amorphous Ge38Ga12Se39Te11 by an ML model of a learned potential → density 4.9 g/cm³
amorphous Sb96La4 oxide by an ML model of a learned potential → density 4.5 g/cm³
non-crystalline scandium aluminum silicon oxide (Sc0.52Al0.3Si0.18O1.59) by an ML model of a learned potential → density 3.3 g/cm³
amorphous As66Al34 oxynitride with 19% N by an ML model of a learned potential → density 3.7 g/cm³
amorphous Sb21Si10Ge7Te62 by an ML model of a learned potential → density 5.3 g/cm³
amorphous Si59Mg41 oxynitride with 30% N by an ML model of a learned potential → density 2.7 g/cm³
amorphous As89Cu11 oxynitride with 14% N by an ML model of a learned potential → density 3.8 g/cm³
amorphous Si91La9 oxide by an ML model of a learned potential → density 2.5 g/cm³
amorphous Si42La31Al27 oxide by an ML model of a learned potential → density 3.8 g/cm³
amorphous Si26Ge6Se56Te12 by an ML model of a learned potential → density 3.4 g/cm³
non-crystalline Se-Ge-Si (26 at.% Ge and 9 at.% Si, balance Se) by an ML model of a learned potential → density 3.8 g/cm³
amorphous Si44Sr32Al24 oxide by an ML model of a learned potential → density 3.2 g/cm³
amorphous La60Mg34Ta6 oxide by an ML model of a learned potential → density 5.5 g/cm³
non-crystalline LaSiYON (27.8 at.% La, 10.5 at.% Si, 2 at.% Y, 47.8 at.% O and 11.9 at.% N) by an ML model of a learned potential → density 5.5 g/cm³
non-crystalline MgSiTiON (19.6 at.% Mg, 18.7 at.% Si, 2.4 at.% Ti, 53.9 at.% O and 5.3 at.% N) by an ML model of a learned potential → density 2.7 g/cm³
amorphous La66As34 oxide by an ML model of a learned potential → density 5.5 g/cm³